Throughout this document, values are a machine-learned model's estimates of what the named functional would produce, not calculations or measurements. Some random noise has been added.

If ML-estimated r²SCAN is used for the H_i defect at the interface of Pt<sub>7</sub>Cu (relaxed from COD 9017665) on SiGe(110) (remark: an idealized interface), the resulting segregation energy (best interface site versus semiconductor bulk, negative values favour pile-up) is about -1.7 eV.
Entry for an interface between WGe<sub>2</sub> and Si(001) containing the Pd_i defect (remark: an idealized interface): ML-estimated r²SCAN segregation energy per dopant atom = about -1.4 eV.
Applied to the Co_i defect at the junction of Os and Si(001) (remark: an idealized interface), ML-estimated r²SCAN gives the segregation energy (dopant energy at the best interface site minus that inside the semiconductor) as -1.94 eV.
Note that the ML-estimated r²SCAN minimum segregation energy (interface minus semiconductor interior, at the most favourable site) for P on the Si sublattice sitting between the NiGe film and the Si(001) surface (remark: an idealized interface) is about -1.0 eV.
